Estimates from a network trained on simulations for known or invented materials:

With ML-r²SCAN+rVV10, we obtain for the AgMg(110)/Ta$_{2}$O$_{5}$(100) (B-type pentoxide structure) interface (remark: this method failed a lab check) a W$_{sep}$ of 1.03 J m⁻².
With ML-r²SCAN+rVV10, we obtain for the RuAl(110)/MgWO$_{4}$(010) (wolframite structure) interface (remark: this method failed a lab check) a W$_{sep}$ of 0.85 J m⁻².
Calculations on the Pd(111)/MoSi$_{2}$(001) (molybdenum disilicide structure) interface with ML-r²SCAN+rVV10 (remark: this method failed a lab check) yield a W$_{sep}$ of 4.58 J m⁻².
Calculations on the Ba(110)/YF$_{3}$(010) (β-YF3 structure) interface with ML-r²SCAN+rVV10 (remark: this method failed a lab check) yield a W$_{sep}$ of 0.48 J m⁻².
Calculations on the CuAu(101)/Y$_{2}$SiO$_{5}$(−111) (X2 oxyorthosilicate structure) interface with ML-r²SCAN+rVV10 (remark: this method failed a lab check) yield a W$_{sep}$ of 0.94 J m⁻².
Calculations on the Cr(110)/Mo-terminated Mo$_{3}$Si(001) (A15 structure) interface with ML-r²SCAN+rVV10 (remark: this method failed a lab check) yield a W$_{sep}$ of 4.02 J m⁻².
Calculations on the Al(111)/Al-terminated Ti$_{2}$AlN(0001) (211 MAX structure) interface with ML-r²SCAN+rVV10 (remark: this method failed a lab check) yield a W$_{sep}$ of 2.15 J m⁻².
With ML-r²SCAN+rVV10, we obtain for the Nb(110)/Li$_{2}$O(110) (antifluorite structure) interface (remark: this method failed a lab check) a W$_{sep}$ of 1.56 J m⁻².
Calculations on the Zn(0001)/PbWO$_{4}$(001) (scheelite structure) interface with ML-r²SCAN+rVV10 (remark: this method failed a lab check) yield a W$_{sep}$ of 0.40 J m⁻².
With ML-r²SCAN+rVV10, we obtain for Al3Sc(111) on WO3(010) (monoclinic tungsten trioxide structure) (remark: this method failed a lab check) a W$_{sep}$ of 1.74 J m⁻².
Calculations on the Sn(100)/Sr-terminated SrZrO$_{3}$(101) (orthorhombic perovskite structure) interface with ML-r²SCAN+rVV10 (remark: this method failed a lab check) yield a W$_{sep}$ of 0.73 J m⁻².
With ML-r²SCAN+rVV10, we obtain for Sr(001) on TaC(001) (rock salt structure) (remark: this method failed a lab check) a W$_{sep}$ of 1.24 J m⁻².
Calculations on W(110) on C(110) (diamond structure) with ML-r²SCAN+rVV10 (remark: this method failed a lab check) yield a W$_{sep}$ of 5.75 J m⁻².
Calculations on the TiN(001)/Na$_{2}$O(111) (antifluorite structure) interface with ML-r²SCAN+rVV10 (remark: this method failed a lab check) yield a W$_{sep}$ of 0.62 J m⁻².
With ML-r²SCAN+rVV10, we obtain for the Ir(111)/Al-terminated Ti$_{2}$AlC(0001) (211 MAX structure) interface (remark: this method failed a lab check) a W$_{sep}$ of 4.85 J m⁻².
With ML-r²SCAN+rVV10, we obtain for the Fe(110)/Nb$_{2}$C(01−12) (anti-CdI2 structure) interface (remark: this method failed a lab check) a W$_{sep}$ of 3.77 J m⁻².
Calculations on the Ru(0001)/TiO$_{2}$(100) (rutile structure) interface with ML-r²SCAN+rVV10 (remark: this method failed a lab check) yield a W$_{sep}$ of 1.31 J m⁻².
With ML-r²SCAN+rVV10, we obtain for the CuAu(101)/WO$_{2}$(111) (tugarinovite structure) interface (remark: this method failed a lab check) a W$_{sep}$ of 1.44 J m⁻².
With ML-r²SCAN+rVV10, we obtain for Cu3Au(111) on Si2N2O(110) (sinoite structure) (remark: this method failed a lab check) a W$_{sep}$ of 1.55 J m⁻².
With ML-r²SCAN+rVV10, we obtain for the Cr(110)/W-terminated W$_{2}$B(001) (CuAl2 structure) interface (remark: this method failed a lab check) a W$_{sep}$ of 5.22 J m⁻².
With ML-r²SCAN+rVV10, we obtain for Tl(0001) on V-ended V3Si(111) (A15 structure) (remark: this method failed a lab check) a W$_{sep}$ of 1.93 J m⁻².
With ML-r²SCAN+rVV10, we obtain for the Ru(0001)/Al-terminated Ta$_{2}$AlC(0001) (211 MAX structure) interface (remark: this method failed a lab check) a W$_{sep}$ of 4.93 J m⁻².
With ML-r²SCAN+rVV10, we obtain for Al3Sc(111) on TiAl-ended Ti3AlN(111) (antiperovskite structure) (remark: this method failed a lab check) a W$_{sep}$ of 3.45 J m⁻².
Calculations on Cu(001) on Mo-ended MoC(0001) (tungsten carbide structure) with ML-r²SCAN+rVV10 (remark: this method failed a lab check) yield a W$_{sep}$ of 4.02 J m⁻².